Crystal  Symmetry  Case  Theory  Result
Cl4 Hf7 N5  No. 164  -  ML-r²SCAN  cohesive energy 6.42 eV/atom
Cu1 Sc1 Te2  No. 160  T = 300 K  ML-r2SCAN+rVV10  median free path (heat carriers) 57 nm
ordered Ba0.5Ca0.5O2  No. 127  -  ML-HSE  volume 14.4 Å³/atom
Al3 O5 Sc3 Si2  No. 194  -  ML-r²SCAN  electron Frohlich coupling 0.94